Estimated by a model fitted to DFT

compound; symmetry; system; method; migration barrier [eV]
tetragonal O2Zr; -; interstitial La (La_i) diffusion, q = +3; ML-predicted DFT-HSE06; 2.36
GaN; P63mc; As migration by the vacancy mechanism, wurtzite, on Ga's site, paired with a vacancy of Ga, charge -3; ML-estimated DFT-r2SCAN; 2.46
wurtzite BeO; -; interstitial Ga (Ga_i) diffusion, q = 0; estimated DFT-HSE06; 1.04
3C-CSi; -; Zr–vacancy pair moving on the Si sublattice, q = 0; surrogate DFT-HSE06; 5.65